Machine-learning estimates, not calculations

film of Ta2GaC(0001) [P6_3/mmc] on LaRh2(111) [Fd-3m] by ML-predicted r²SCAN+rVV10 → W_sep 3.6 J m-2